Estimated by a model fitted to DFT

Compound	Space group	System	Method	Pair binding energy for (Hf_C-S_C)¹⁺ formed from Hf_C⁰ + S_C¹⁺ (positive = bound) [eV]
C	Fd-3m	Hf on C's site next to S on C's site	estimated HSE06	0.23